Approximate values from a learned model for real and hypothetical materials (not first-principles results):

| Crystal | Symmetry | Functional | Bulk modulus B [GPa] |
|---|---|---|---|
| C12H14N4S2 | P-1 | ML-r2SCAN+rVV10 | 12.3 |
| C12H14N2O2S2 | P-1 | ML-r2SCAN+rVV10 | 12.9 |
| Er3Pd3Ga8 | Immm | ML-r²SCAN | 106 |
| Pa2Ga3Fe4B3Ir2 | I4/mmm | ML-r²SCAN | 168 |
| Ti16Fe8NiRh7C16 | Pbcm | ML-r²SCAN | 232 |
| CSn24As7Te24 | P1 | ML-r2SCAN+rVV10 | 31.4 |
| Ti2AsS | P63/mmc | ML-r²SCAN | 130 |
| LaIr2GeSi | P4/nmm | ML-r²SCAN | 171 |